Estimates, from a fitted model

Columns: ML-estimated elastic constant C12 [gigapascals]; ML-estimated bulk modulus [gigapascals]; ML-estimated characteristic Debye temperature [K]
La0.909Si1.94Ge0.06 (P6/mmm) = 54 81 360
LaRhTe (P-62m) = 72 87 210
Ho2Zn3S6 = 42.6 65 290
ZnTlCl3 = 13.4 18.9 150
Fe5.7Ni1.3 = 130 143 420
Zn2Ge = 46.7 71 320
O12WYb6 = 84 162 400
CoGe3 (Pm-3m) = 44.9 113 360